{"formula": "intermetallic Y2Ni3AuSn4", "sg": "P-4m2", "xc": "ML-r²SCAN", "predicted band gap [eV]": 0.00}